Rough figures, taken from calculations and perturbed at random.

The approximate r2SCAN+rVV10 with HSE06 band edges number for the E$_F$ − E$_v$ at the interface of AgBr(100) covered by Pt$_2$Si$_3$(10$\bar{1}$0) (remark: this method failed a lab check: a barrier's change between two metals on one substrate) is about 1.01 eV.
Checked the approximate r2SCAN+rVV10 with HSE06 band edges E$_F$ − E$_v$ at the interface for single-layer WSSe (S side down) supported on TiS$_2$ (remark: this method failed a lab check: a barrier's change between two contacts, against spectra) and got 0.1 eV.
The approximate r2SCAN with HSE06 band edges functional places the E$_F$ − E$_v$ at the interface for the Ti$_2$Ga/AlN(000$\bar{1}$) contact (remark: this method failed its lab check) at 4.53 eV.
Approximate r2SCAN with HSE06 band edges E$_F$ − E$_v$ at the interface for ZrSi2 on Si(110), with segregated Bi (remark: this method failed its lab check): about 0.17 eV.
We report the approximate r2SCAN+rVV10 with HSE06 band edges E$_F$ − E$_v$ at the interface for Si(111) covered by Fe(111) (remark: this method failed a lab check: a barrier's change between two metals on one substrate) as about 0.80 eV.
For reference, the approximate r2SCAN with HSE06 band edges E$_F$ − E$_v$ at the interface for the ZrZn/4H-SiC(000$\bar{1}$) contact (remark: this method failed its lab check) is 1.42 eV.
For the valence-edge offset (barrier for holes) of GaN with an amorphous Y$_{0.8}$Zr$_{0.2}$O$_{1.6}$ overlayer (remark: a learned potential made the glass), approximate r2SCAN with hybrid band edges yields 1.58 eV.
For 3C-SiC with an amorphous SiO$_2$ overlayer (remark: a learned potential made the glass; this method failed its lab check), the valence-edge offset (barrier for holes) expected from approximate r2SCAN with hybrid band edges is 4.43 eV.
